Machine-learned estimates follow: all values approximate what the named method would give, and none is a calculation or measurement. Some random noise has been added.

Applied to the Ag(111)/B-ended aluminium diboride-type TiB2(0001) interface with H at a coverage of 0.43 ML (remark: not checked against measurements), surrogate r2SCAN gives the work of separation (relaxed separated slabs minus the joined interface, per unit area, with the impurity on its preferred side) as 1.2 J/m².
Turning to the first-neighbour pair formed by the Na_i defect and an extra vanadium atom between lattice sites in silicon, the surrogate HSE06 neutral binding energy (referenced to the two isolated neutral defects, positive if pairing is favoured) amounts to about 0.8 eV.
The short answer is that the surrogate HSE06 neutral binding energy (referenced to the two isolated neutral defects, positive if pairing is favoured) for cubic BN with F on the N sublattice sitting right next to the Pt_B substitutional defect is 1.55 eV.
In this work, the relaxed interfacial work of separation for Nb(110) bonded to Zr-ended orthorhombic perovskite-type CaZrO3(010) with H impurities at 1.3e15 cm⁻² in between (remark: this method failed a lab check: a work of adhesion's change between two substrates) at the surrogate r2SCAN+rVV10 level is 1.37 J/m².
The surrogate r2SCAN result for the impurity-modified work of separation of Cd(0001)/V-ended cubic perovskite-type SrVO3(001) with 12.3 atoms/nm² of Cl between film and substrate (remark: not checked against measurements) is about 0.7 J/m².
The surrogate HSE06 prediction for the pairwise binding energy of the F-on-Ge substitution in the first coordination shell of F on a host lattice site in Ge (Fd-3m) (remark: all defects neutral) is about 1.9 eV.
The surrogate HSE06 result for the defect-pair binding energy (all species neutral, positive for attraction) of the nearest-neighbour configuration of an extra O atom between lattice sites and Cr at an interstitial site in cubic BN is 3.8 eV.
With surrogate r2SCAN+rVV10, the interfacial work of separation (both surfaces relaxed, impurity retained by the one that binds it more strongly) for the Cr(110)/La2O3(0001) (A-type sesquioxide structure) boundary decorated with Si at a coverage of 0.17 ML (remark: this method failed a lab check: a work of adhesion's change between two substrates) is about 1.4 J/m².
In the case of zinc-blende GaP containing the Hf_Ga substitutional defect and a single Al interstitial as nearest neighbours, the defect-pair binding energy (all species neutral, positive for attraction) from surrogate HSE06 is 0.2 eV.
Entry for a complex of N on the As sublattice and C occupying one As site at nearest-neighbour separation in InGaAs2: surrogate HSE06 defect binding energy (pair and separate parts all uncharged, positive means bound) = 0.06 eV.
Next is an interface between ZrIr3 (relaxed from COD 1523584) and SiGe(001) containing the P_Si substitutional defect (remark: an idealized interface), where surrogate r2SCAN puts the interface segregation energy (lowest-energy interface site minus semiconductor bulk site) at -0.7 eV.
For a system consisting of one N atom in an interstitial position attached to the N4V cluster in Ge (remark: all defects neutral), the surrogate HSE06 stepwise interstitial binding energy is about 2.4 eV.
For In(101) in contact with fluorite-type CeO2(111) across an interface containing F at a coverage of 0.44 ML (remark: this method failed a lab check: a work of adhesion's change between two substrates), the surrogate r2SCAN+rVV10 separation energy per unit area (after relaxation, impurity kept on the side that minimizes the energy) is about 1.3 J/m2.
The segregation energy (dopant energy at the best interface site minus that inside the semiconductor) for an interface between NbNi3 and Ge(111) containing one Sn atom in place of a host Ge atom (remark: an idealized interface), according to surrogate r2SCAN, is -0.44 eV.
We consider the Ga vacancy with Co on the In sublattice as its nearest neighbour in InGaAs2 (P-4m2), for which the surrogate HSE06 neutral-pair binding energy (positive when the pair is more stable than its separate neutral parts) is 0.2 eV.
For Sn(100) on W2C(111) (ζ-Fe2N structure) with F at a dose of 1.0e15 cm^-2 where the two meet (remark: this method has passed no lab check, and failed one on pairs that react), we find the surrogate r2SCAN+rVV10 relaxed separation energy per unit area to be 0.4 J/m².
Surrogate HSE06 predicts the neutral binding energy (referenced to the two isolated neutral defects, positive if pairing is favoured) for one Li atom in place of a host Si atom immediately neighbouring F on the Si sublattice in SiGe, ordered as zinc blende (the real alloy is random) to be 1.6 eV.
The surrogate r2SCAN number for the relaxed work of separation (cost per unit area of detaching the film, with the impurity on the more favourable face) of Cu3Au(111) on Co2Si-type Ni2Si(101) with O at 9.5 atoms per nm² trapped beneath the film (remark: not checked against measurements) is 0.7 J/m2.
